ML estimates for materials that may not exist:

compound & space group & case & method & remark & result \\
\hline
Hf–Ge glass (85 at.% Hf and 15 at.% Ge) & - & - & an ML model of a learned potential & - & density 5.57 g/cm³ \\
CsS$_{4}$ (cesium sulfide) & P$\bar{1}$ & - & ML-r2SCAN+rVV10 & - & hole mass 2.15 m_e \\
Mg(0001) on CaZrO3(001) (orthorhombic perovskite structure) & - & - & ML-r2SCAN+rVV10 & this method failed a lab check & work of separation 0.95 J/m² \\
trigonal Sc$_{2}$C(01$\bar{1}$1) deposited on stannite-type Cu$_{2}$CdGeTe$_{4}$(001) & - & - & ML-r2SCAN+rVV10 with HSE06 band edges & this method failed a lab check & electron barrier 0.18 eV \\
monolayer GeSe on CuZn(110) & - & - & ML-r2SCAN+rVV10 with HSE06 band edges & this method failed a lab check & electron barrier 0.97 eV \\
Au & Fm-3m & dilute Cr solute & ML-DFT-r2SCAN & - & heat of solution from its element -0.25 eV \\
AuW gate electrode on a-HfSiO$_{4}$ & - & - & ML-DFT-r2SCAN & a learned potential made the glass & unrelaxed work of separation 0.44 J/m² \\
MnPtF6 & R-3 & Na on Mn's site & ML-DD-RSH-CAM & further charges may be stable & transition level above valence band (0/-1) 2.24 eV \\
MoSe$_{2}$ monolayer contacted by NiSi$_{2}$(111) & - & - & ML-r2SCAN+rVV10 & - & unrelaxed work of separation 0.39 J/m² \\
Sr3Co9CuO13 & Ibam & - & ML-DFT-r2SCAN & - & bulk modulus 128 GPa \\
tetragonal Nd$_{2}$O$_{2}$Te(103)/SiO$_{2}$(100) [I$\bar{4}$2d] interface & - & - & ML-r2SCAN+rVV10 with HSE06 band edges & 4f levels left out & valence offset (film less substrate) 4.23 eV \\
HfTa2Mo & Immm & - & ML-DFT-r2SCAN & - & energy of formation -0.06 eV/atom \\